Formula, Space group, Case, Method, Remark, (0/-) acceptor level above the valence band [eV]
AgPtS₂Sb, Cmc2₁, Pt vacancy defect (Vac_Pt), ML-r²SCAN with HSE06 band edges, further charges may be stable, 0.25
antimony(III) selenide, C2/m, P-for-Se substitution (P_Se), ML-r²SCAN+rVV10 with HSE06 band edges, further charges may be stable, 0.00
Ag₂AsO₆V, P1̄, Ge-for-vanadium substitution (Ge_V), ML-r²SCAN with HSE06 band edges, further charges may be stable, 1.26
aluminium nitride, P6₃mc, Mg-for-Al substitution (Mg_Al), ML-r²SCAN, further charges may be stable, 0.86
BaO₃Pb₂, C2/c, K-for-Ba substitution (K_Ba), ML-r²SCAN with HSE06 band edges, further charges may be stable, 0.20
titanium pyroarsenate, C2/c, vanadium-for-Ti substitution, ML-HSE, further charges may be stable, 2.92
barium hexafluoroantimonate, P1̄, Ge-for-Sb substitution (Ge_Sb), ML-r²SCAN+rVV10 with HSE06 band edges, further charges may be stable, 3.61
lead monoxide, Pbcm, N-for-O substitution (N_O), ML-r²SCAN+rVV10 with HSE06 band edges, further charges may be stable, 1.07
Cu₂MgSe₄Si, Pmn2₁, Pt-for-Mg substitution (Pt_Mg), ML-DD-RSH-CAM, further charges may be stable, 1.72
FeInO₄Sr, P1̄, N-for-O substitution (N_O), ML-r²SCAN with HSE06 band edges, further charges may be stable, 1.78
Al₅As₂Sb₅Se₉, P2₁2₁2₁, Si-for-Al substitution (Si_Al), ML-HSE, further charges may be stable, 1.42
Ga₂InSb₃, Cc, Mg-for-Ga substitution (Mg_Ga), ML-HSE, further charges may be stable, 0.01
AlSb, P63mc, substitutional Sm impurity at the Al site, ML-HSE, further charges may be stable; 4f levels left out, 1.60
silver(I) tellurite, P2₁/c, N-for-Te substitution (N_Te), ML-HSE, further charges may be stable, 0.99
Ba5Sn2As6, C2/c, interstitial Sn, ML-r²SCAN+rVV10 with HSE06 band edges, further charges may be stable, 0.79
NNa₃O₃Se, R3c, N vacancy defect (Vac_N), ML-DD-RSH-CAM, further charges may be stable, 5.09
ZnC2O4, P21/c, Cl on O's site, ML-HSE, further charges may be stable, 4.45
YPSe3S, P-1, F on S's site, ML-r²SCAN+rVV10 with HSE06 band edges, further charges may be stable, 1.11
As₃Cd₂Ge₂P, C2, C-for-As substitution (C_As), ML-r²SCAN+rVV10 with HSE06 band edges, further charges may be stable, 0.01
magnesium metatitanate, R3c, Li-for-Mg substitution (Li_Mg), ML-r²SCAN with HSE06 band edges, further charges may be stable, 0.98
RuP3, P-1, Si on P's site, ML-r²SCAN with HSE06 band edges, further charges may be stable, 0.16
Ca6TiO8, Fm-3m, Ca on Ti's site, ML-HSE, further charges may be stable, 0.73
AlBCu₂Se₄, I4̄, Se vacancy defect (Vac_Se), ML-HSE, further charges may be stable, 1.36
magnesium tellurite molybdate, P2₁2₁2, Os-for-O substitution (Os_O), ML-r²SCAN+rVV10 with HSE06 band edges, further charges may be stable, 2.80
Al₃GaP₄, P4̄3m, Fe-for-Ga substitution (Fe_Ga), ML-r²SCAN+rVV10 with HSE06 band edges, further charges may be stable, 1.24
In₂O₄Pd, P2₁/c, In self-interstitial (Inᵢ), ML-HSE, further charges may be stable, 1.87
gallium orthoarsenate, P3₁21, Te-for-As substitution (Te_As), ML-r²SCAN with HSE06 band edges, further charges may be stable, 4.19
Hg2TeO5, Pna21, Au on Hg's site, ML-HSE, further charges may be stable, 1.75
Au₂O₄Sr, I4₁/a, Li-for-Sr substitution (Li_Sr), ML-r²SCAN with HSE06 band edges, further charges may be stable, 0.72
AlBCu₂S₄, I4̄, Be-for-B substitution (Be_B), ML-r²SCAN with HSE06 band edges, further charges may be stable, 0.35
Ca₃MgTe₄, Amm2, Te-on-Ca antisite defect (Te_Ca), ML-HSE, further charges may be stable, 1.49
Cu₂MgSe₃SiTe, Cm, B-for-Si substitution (B_Si), ML-r²SCAN with HSE06 band edges, further charges may be stable, 0.11